Machine-learning estimates, not calculations

## trigonal Hf2N2S(0001) on a cubic boron phosphide (110) substrate
surrogate r²SCAN+rVV10 results
work of separation: 1.6 J/m²

## zirconium(0001) on a Zr-terminated strontium zirconate (101) substrate
surrogate r²SCAN+rVV10 results
remark: this method failed a lab check: a work of adhesion's change between two substrates
work of separation: 2 J/m²

## kesterite-type CZTS(001) on a tetragonal Ba4Sb2O(001) substrate
surrogate r²SCAN+rVV10 results
work of separation: 1.3 J/m²

## monoclinic Pt6Si5(001) on a tetragonal silver indium selenide (103) substrate
surrogate r²SCAN+rVV10 results
remark: this method failed a lab check: work of separation
work of separation: 1.4 J/m²

## tetragonal Ta3B2(111) on an orthorhombic dinickel silicide (101) substrate
surrogate r²SCAN+rVV10 results
work of separation: 4.8 J/m²

## orthorhombic dicalcium silicate (100) on a tetragonal cadmium tin arsenide (110) substrate
surrogate r²SCAN+rVV10 results
work of separation: 0.5 J/m²

## FeB-type zirconium monogermanide (010) on an orthorhombic platinum silicide (101) substrate
surrogate r²SCAN+rVV10 results
work of separation: 2.6 J/m²

## CsCl-type PrMg(100) on an orthorhombic germanium selenide (100) substrate
surrogate r²SCAN+rVV10 results
remark: this method failed a lab check: work of separation
work of separation: 2.2 J/m²

## tetragonal magnesium silicon arsenide (001) on an orthorhombic silicon diselenide (010) substrate
surrogate r²SCAN+rVV10 results
work of separation: 0.3 J/m²

## orthorhombic Ti9Se2(010) on a hexagonal strontium(10-11) substrate
surrogate r²SCAN+rVV10 results
work of separation: 1.4 J/m²

## Pm-3m FeNi3(100) on I4/mcm Ta2Si(101)
surrogate r²SCAN+rVV10 results
work of separation: 4.7 J/m²

## P4/mmm FeNi(001) on F-43m BAs(100)
surrogate r²SCAN+rVV10 results
remark: this method failed a lab check: work of separation
work of separation: 3.6 J/m²